Estimates, from a fitted model

Columns: ML-estimated thermal conductivity [W/(m K)]; ML-estimated Debye temperature [K]; ML-estimated formation enthalpy [eV/atom]; ML-estimated atomic volume [Å³]; ML-estimated rigidity modulus [GPa]
MgTe$_5$Zn$_4$ (#82): 4.24, 215, -0.68, 29.0, 20.5
La3YbCu3Ge3B4: 12.5, 337, -0.62, 17.05, 57
YTmO3: 4.09, 447, -3.94, 14.08, 76
Ga$_{0.9}$B$_{0.1}$N (#186): 18.5, 648, -0.73, 10.95, 120
Sr₄ErB₃O₁₀: 1.56, 409, -3.25, 13.47, 41.0
Ba$_3$GaSb$_3$: 0.86, 182, -1.03, 37.5, 18.3
SnS0.2Se0.8: 1.12, 194, -0.47, 26.2, 19.7
CuSbTe$_2$ (#62): 1.94, 183, -0.13, 27.8, 18.4